Estimated by a model fitted to DFT

Formula & Symmetry & System & Method & Remark & Ε(0/-1) above the valence band maximum [eV] \\
\hline
HfO2 & Pca21 & Si_Hf substitutional defect and an interstitial F atom side by side & ML-HSE06 & shallow levels aren't counted & 1.35 \\